Estimated by a model fitted to DFT

Within ML-predicted r²SCAN+rVV10, Fm-3m Th(111) on F-43m ZnTe(110) (remark: this method failed a lab check: work of separation) is found to have an ideal work of separation of 1.49 J/m².

NiAs(10-10)/Ir3Si(001) was studied in ML-predicted r²SCAN+rVV10, where its ideal work of separation equals 3.14 J/m².

Ti8C5(01-12)/TaN(10-10) (P-6m2) was studied in ML-predicted r²SCAN+rVV10, where its ideal work of separation equals 2.37 J/m².

Sr3SnO(110)/ScTaO4(010) was studied in ML-predicted r²SCAN+rVV10 (remark: this method failed a lab check: work of separation), where its ideal work of separation equals 0.94 J/m².

Within ML-predicted r²SCAN+rVV10, PtSn(10-11)/tetragonal BaTiO3(100) (remark: this method failed a lab check: work of separation) is found to have an ideal work of separation of 1.19 J/m².

Within ML-predicted r²SCAN+rVV10, I4/mmm HfH2(101) on P42/mnm RuO2(101) is found to have an ideal work of separation of 3.88 J/m².

P42/mnm TaO2(100) on Pm-3m Pd3Sn(100) was studied in ML-predicted r²SCAN+rVV10, where its ideal work of separation equals 1.64 J/m².

Within ML-predicted r²SCAN+rVV10, CuPd(110) bonded to LiCl(110) (remark: this method failed a lab check: a work of adhesion's change between two substrates) is found to have an ideal work of separation of 0.67 J/m².

Hf(0001)/Y2C(0001) was studied in ML-predicted r²SCAN+rVV10, where its ideal work of separation equals 2.63 J/m².

Within ML-predicted r²SCAN+rVV10, Fe(100)/TbAs(100) is found to have an ideal work of separation of 2.83 J/m².

V3Ge(100)/Ba3SnO(100) was studied in ML-predicted r²SCAN+rVV10, where its ideal work of separation equals 1.77 J/m².

Within ML-predicted r²SCAN+rVV10, ZrAl3(001)/LiCl(100) (remark: this method failed a lab check: work of separation) is found to have an ideal work of separation of 0.31 J/m².

P4/mmm CoPt(100) on Pm-3m Ba3SnO(100) was studied in ML-predicted r²SCAN+rVV10, where its ideal work of separation equals 2.43 J/m².

Within ML-predicted r²SCAN+rVV10, ZrSi(010)/DyH2(111) is found to have an ideal work of separation of 1.77 J/m².

Sn(101)/YB12(110) was studied in ML-predicted r²SCAN+rVV10, where its ideal work of separation equals 1.91 J/m².

Pm-3m FeRh(110) on Fm-3m BaF2(111) was studied in ML-predicted r²SCAN+rVV10 (remark: this method failed a lab check: work of separation), where its ideal work of separation equals 0.75 J/m².